# Values estimated by a neural network

SrW5Ni3 (Pmm2) by ML-DFT (r2SCAN) -> E_coh 6.03 eV per atom
KYMgTeO6 (I41/amd) by ML-DFT (r2SCAN) -> E_coh 4.91 eV per atom
Rb3Sc6Cu4S12 (#8) by ML-DFT (r2SCAN) -> E_coh 4.76 eV per atom
BaNa2HfIr3O10 (#36) by ML-DFT (r2SCAN) -> E_coh 5.38 eV per atom
Sc2Zn2O5 (#58) by ML-DFT (r2SCAN) -> E_coh 5.58 eV per atom
La4YZn6Ru (#69) by ML-DFT (r2SCAN) -> E_coh 3.24 eV per atom
C7H6O2 (#4) by ML-r2SCAN+rVV10 -> E_coh 5.16 eV per atom
TiZr2Sb (Cmcm) by ML-DFT (r2SCAN) -> E_coh 5.15 eV per atom
YTiAg (#216) by ML-DFT (r2SCAN) -> E_coh 3.85 eV per atom
Nb7C (#12) by ML-DFT (r2SCAN) -> E_coh 6.76 eV per atom
YNiB (#142) by ML-DFT (r2SCAN) -> E_coh 5.43 eV per atom
Zr3Mg7 (#12) by ML-DFT (r2SCAN) -> E_coh 2.92 eV per atom